Machine-learning estimates, not calculations

HfO2 in Pca21, Cd on Hf's site next to interstitial O by ML-predicted HSE06 => pairing energy for Cd_Hf⁰ + Oᵢ⁰ -> (Cd_Hf–Oᵢ)⁰ (> 0 is attractive) 1.25 eV
GaAs, Cd_Ga-Al_Ga associate by estimated HSE06 => pairing energy for Al_Ga⁰ + Cd_Ga⁻¹ -> (Al_Ga–Cd_Ga)⁻¹ (> 0 is attractive) 0.01 eV